Estimates for ideal, clean interfaces

Task: estimate the ML-r²SCAN+rVV10 result for the P-3m1 Zr5Te6 (11-20)/P-62m Pt2Ge (10-10) interface.
Answer: interface separation energy 2.62 J m-2

Q: What does ML-r²SCAN+rVV10 give for the I4/mmm Gd2BiO2 (101)/I-42d CdSnAs2 (101) interface (remark: this method failed a lab check: work of separation)?
A: The interface separation energy is 0.72 J m-2.

Q: What does ML-r²SCAN+rVV10 give for the P6_3/mmc Re (0001)/F-43m BeS (110) interface (remark: this method failed a lab check: work of separation)?
A: The interface separation energy is 1.61 J m-2.

Task: estimate the ML-r²SCAN+rVV10 result for the P-31m SrSb2O6 (10-11)/Cmc2_1 Si2N2O (110) interface.
Answer: interface separation energy 1.8 J m-2

Q: What does ML-r²SCAN+rVV10 give for the Imma BaAg2 (011)/Fm-3m Ir (111) interface?
A: The interface separation energy is 2.45 J m-2.

Q: What does ML-r²SCAN+rVV10 give for the Pm-3m ScAl3 (110)/I4/mmm In (101) interface?
A: The interface separation energy is 1.75 J m-2.

Task: estimate the ML-r²SCAN+rVV10 result for P42/mnm Ti2N(110) on P6/mmm TiB2(0001).
Answer: interface separation energy 6.19 J m-2

Task: estimate the ML-r²SCAN+rVV10 result for Au(111) on TiSi-ended Ti5Si3(0001) (Mn5Si3 structure) (remark: this method has passed no lab check, and failed one on pairs that react).
Answer: work of interfacial separation per unit area 2.58 J m-2

Q: What does ML-r²SCAN+rVV10 give for the Pm-3m SrHg (100)/I-42m Cu2CdGeSe4 (001) interface (remark: this method failed a lab check: work of separation)?
A: The interface separation energy is 2.47 J m-2.

Q: What does ML-r²SCAN+rVV10 give for the I4/mmm HfH2 (112)/Pm-3m LuMg (100) interface?
A: The interface separation energy is 2.21 J m-2.

Q: What does ML-r²SCAN+rVV10 give for Pm-3m LaSn3(100) on Fm-3m Rh(110)?
A: The interface separation energy is 3.77 J m-2.

Task: estimate the ML-r²SCAN+rVV10 result for the Pm-3m CoAl (110)/P2/c YTaO4 (001) interface (remark: this method failed a lab check: work of separation).
Answer: interface separation energy 1.02 J m-2

Q: What does ML-r²SCAN+rVV10 give for Pm-3m YbHg(111) on I4/mmm Gd2BiO2(103)?
A: The interface separation energy is 1.13 J m-2.

Q: What does ML-r²SCAN+rVV10 give for the P-6m2 MoP (0001)/P3_112 V6C5 (0001) interface?
A: The interface separation energy is 6.01 J m-2.

Q: What does ML-r²SCAN+rVV10 give for I4/mmm In(001) on P4/mmm TlAlF4(001) (remark: this method failed a lab check: work of separation)?
A: The interface separation energy is 0.24 J m-2.

Task: estimate the ML-r²SCAN+rVV10 result for the Pnma ThSe2 (100)/Fm-3m KBr (100) interface.
Answer: interface separation energy 0.18 J m-2

Q: What does ML-r²SCAN+rVV10 give for P-1 CaGe2O5(010) on R-3m NaHoS2(0001)?
A: The interface separation energy is 0.5 J m-2.

Q: What does ML-r²SCAN+rVV10 give for the Fm-3m HfN (100)/Pnma Sb2S3 (100) interface (remark: this method failed a lab check: work of separation)?
A: The interface separation energy is 1.47 J m-2.

Q: What does ML-r²SCAN+rVV10 give for the I4/mmm Bi2O2Te (103)/R-3m RbDyO2 (10-14) interface?
A: The interface separation energy is 0.8 J m-2.

Task: estimate the ML-r²SCAN+rVV10 result for the P-3m1 SiTe2 (0001)/Fm-3m Au (110) interface.
Answer: interface separation energy 1.08 J m-2

Task: estimate the ML-r²SCAN+rVV10 result for the Pm-3m CoAl (100)/Pm-3n Mo3Ge (100) interface.
Answer: interface separation energy 5.74 J m-2

Task: estimate the ML-r²SCAN+rVV10 result for the Fm-3m Th (110)/P-3m1 Ge2Sb2Te5 (0001) interface (remark: this method failed a lab check: work of separation).
Answer: interface separation energy 2.67 J m-2

Q: What does ML-r²SCAN+rVV10 give for the F-43m HfPdSn (100)/F-43m ZnTe (110) interface?
A: The interface separation energy is 1.13 J m-2.

Task: estimate the ML-r²SCAN+rVV10 result for the P-3m1 Ni2In3 (10-10)/Fm-3m MgSe (100) interface (remark: this method failed a lab check: work of separation).
Answer: interface separation energy 0.73 J m-2

Q: What does ML-r²SCAN+rVV10 give for the Fm-3m Pt (110)/P4_2/mnm IrO2 (100) interface?
A: The interface separation energy is 2.54 J m-2.

Task: estimate the ML-r²SCAN+rVV10 result for the Pm-3m PrB6 (111)/Pm-3m ScAl3 (110) interface.
Answer: interface separation energy 1.85 J m-2

Task: estimate the ML-r²SCAN+rVV10 result for the P6_3/mmc WS2 (0001)/Cmc2_1 Zn2PN3 (100) interface.
Answer: interface separation energy 0.43 J m-2

Task: estimate the ML-r²SCAN+rVV10 result for the Fm-3m CaTe (100)/F-43m CdS (110) interface.
Answer: interface separation energy 0.41 J m-2

Q: What does ML-r²SCAN+rVV10 give for the Cmcm ScSi (001)/F-43m BeSe (100) interface (remark: this method failed a lab check: work of separation)?
A: The interface separation energy is 1.39 J m-2.

Q: What does ML-r²SCAN+rVV10 give for Pm-3m TiRu(100) on P4/mmm NbRu(101)?
A: The interface separation energy is 5.13 J m-2.

Task: estimate the ML-r²SCAN+rVV10 result for the Pnma Cr3C2 (101)/I4/mmm In (101) interface.
Answer: interface separation energy 2.21 J m-2

Task: estimate the ML-r²SCAN+rVV10 result for the Pm-3n V3Sn (100)/P4/mmm NbIr (110) interface.
Answer: interface separation energy 4.58 J m-2